GeF4 (I41/amd) was studied in ML-r²SCAN shifted to the HSE06 gap, where its direct-transition absorption onset at α = 1 × 10⁴ cm⁻¹ equals 7.51 eV. Within ML-r²SCAN+U shifted to the HSE06 gap, Sr2Fe(CO3)Cl5 (Cmce, no. 64) is found to have a direct-transition absorption onset at α = 1 × 10⁴ cm⁻¹ of 3.58 eV.